# Learned estimates of DFT results

compound	symmetry	case	functional	remark	(-1/0) charge transition level above the VBM [eV]
AuGaSe2	#9	Ga_Se center	ML-hybrid DFT (HSE06)	further charges may be stable	0.91
IrSbP	#14	O_P center	ML-r²SCAN with HSE06 band edges	further charges may be stable	0.74
Cs2W3Se3SO3	#4	V_O center	ML-DD-RSH-CAM	further charges may be stable	2.12
Ag2VO2(AsO4)	#2	Fe_V center	ML-r²SCAN with HSE06 band edges	further charges may be stable	1.34
InGa2Te3	C2/m	N on Te's site	ML-r²SCAN+rVV10 with HSE06 band edges	further charges may be stable	0.16
KZnGaP2	R3m	Mg on Ga's site	ML-r²SCAN with HSE06 band edges	further charges may be stable	0.05
CdZn4O5	I-4m2	Al on Zn's site	ML-r²SCAN with HSE06 band edges	further charges may be stable	2.47
TmMoO4Cl	#12	N_O center	ML-r²SCAN with HSE06 band edges	further charges may be stable; 4f levels left out	1.41
La3RhO6	#36	Mg_Rh center	ML-DD-RSH-CAM	further charges may be stable	1.56
K2TeO3	#147	N_Te center	ML-DD-RSH-CAM	further charges may be stable	4.27
Ag2GeS3	Cmc21	Al on Ge's site	ML-r²SCAN with HSE06 band edges	further charges may be stable	0.17
BaSi7N10	#7	C_N center	ML-r²SCAN with HSE06 band edges	further charges may be stable	1.93